formula	space group	theory	surface energy per unit area [J/m²]
tetragonal CaIr2GaSi(100) slab	I4mm	ML-r²SCAN	1.68